Predictions of a model fitted to DFT (not calculations).

orthorhombic Ba6In9Mg15Sr4Y6(114) surface (Pmmm, No. 47) by ML-RPBE => N adsorption energy (RPBE) -1.7 eV
amorphous Ti44Ge31Mo22Pb3 oxide by ML-r2SCAN+rVV10 (remark: a learned potential made the glass) => density 4.3 g/cm^3
rhombohedral BiNa5S4 (R-3m, No. 166) by ML-r2SCAN => ΔH_f -1.1 eV/atom
interface between Os(0001) and LaPO4(010) by ML-r2SCAN+rVV10 with HSE06 band edges => Φ_Bn 3.8 eV
rhombohedral AlLiO6Ti2 (R3, No. 146) by ML-r2SCAN => ΔH_f -3.2 eV/atom
BiSbO3 (Pnnm) by ML-HSE06, on the structure from r2SCAN+rVV10 => high-frequency dielectric constant (HSE06) 4.8
cubic ordered AlSb0.25As0.75 (P-43m, No. 215), vacant Sb site, in the growth environment that most promotes this defect by ML-r2SCAN+rVV10 with HSE06 band edges (remark: further charges may be stable) => formation energy with the Fermi level at midgap 2.9 eV
BaInFePt10 (P-62m) by ML-r2SCAN => shear modulus 55 GPa
ScNiSi/AlGaN2(10-10) contact by ML-r2SCAN with HSE06 band edges (remark: this method failed a lab check) => Φ_Bn 1.9 eV
amorphous 52.8Al2O3–40MgO–7.2Ta2O5 (mol%) by ML-r2SCAN+rVV10 (remark: a learned potential made the glass) => Young's modulus of elasticity 141 GPa
AlTc/a-ZrO2 stack, with 7 interfacial O atoms per nm² by ML-r2SCAN (remark: a learned potential made the glass) => unrelaxed interfacial separation energy per unit area 3.3 J/m^2
orthorhombic Al4Sr2Th (Immm, No. 71) by ML-r2SCAN => bulk modulus B 45 GPa